Surrogate-model predictions

{"formula": "2H-WSe2", "sg": "P63/mmc", "case": "Se vacancy next to a single Si atom replacing W", "xc": "estimated HSE06", "remark": "shallow levels aren't counted", "0/-1 charge-state transition energy above the VBM [eV]": 0.28}
{"formula": "monoclinic ZrO2", "case": "Mg_Zr-Nb_Zr complex", "xc": "ML-predicted HSE06", "remark": "shallow levels aren't counted", "transition level above valence band (-1/-2) [eV]": 4.24}
{"formula": "fluorite CaF2", "case": "boron at a calcium site paired with a manganese interstitial", "xc": "ML-HSE06", "remark": "shallow levels aren't counted", "position of the +3/+2 level above the VBM [eV]": 3.49}
{"formula": "ZrSiO4", "sg": "I41/amd", "case": "one S atom in place of a host O atom as a nearest neighbour of La at a site normally held by Zr", "xc": "ML-predicted HSE06", "remark": "shallow levels aren't counted", "location of ε(+1/-1) above the valence band edge [eV]": 2.03}
{"formula": "zircon-type HfSiO4", "case": "Re on Hf's site next to interstitial Cl", "xc": "ML-estimated HSE06", "remark": "shallow levels aren't counted", "-2/-3 level, VBM-referenced [eV]": 6.46}
{"formula": "monoclinic HfO2", "case": "1NN complex of interstitial C with an extra Cu atom between lattice sites", "xc": "ML-HSE06", "remark": "shallow levels aren't counted", "transition level above valence band (+3/+1) [eV]": 2.68}
{"formula": "wurtzite AlN", "case": "As on the N site paired with Nb in place of one Al atom", "xc": "ML-predicted HSE06", "remark": "shallow levels aren't counted", "ε(+4/+2) referenced to the valence band edge [eV]": 0.1}
{"formula": "C", "sg": "Fd-3m", "case": "first-neighbour pair formed by one H atom in an interstitial position and substitutional B on the C site", "xc": "estimated HSE06", "remark": "shallow levels aren't counted", "(-1/-2) level measured from the valence band maximum [eV]": 5.05}
{"formula": "wurtzite BeO", "case": "N interstitial as a nearest neighbour of the C_i defect", "xc": "ML-predicted HSE06", "remark": "shallow levels aren't counted", "thermodynamic charge transition level (+5/+3) from the valence band [eV]": 0.02}
{"formula": "4H-SiC", "case": "first-neighbour pair formed by a single Pt atom replacing C and interstitial O", "xc": "ML-HSE06", "remark": "shallow levels aren't counted", "(+2/+1) level measured from the valence band maximum [eV]": 0.99}
{"formula": "wurtzite ZnO", "case": "complex of Cu in place of one Zn atom and La in place of one Zn atom", "xc": "ML-predicted HSE06", "remark": "shallow levels aren't counted", "transition level above valence band (+1/0) [eV]": 2.23}
{"formula": "β-Ga2O3", "sg": "C2/m", "case": "Fe at a site normally held by Ga as a nearest neighbour of the Cl interstitial", "xc": "estimated HSE06", "remark": "shallow levels aren't counted", "transition level above valence band (-1/-2) [eV]": 4.09}